# ML estimates for materials that may not exist (not first-principles results)

Calculations on an InAs/Ga0.125Al0.875Sb heterostructure, pseudomorphic on InAs(001) with ML-HSE06 with spin–orbit coupling yield an estimated energy gap of the second layer of 1.4 eV.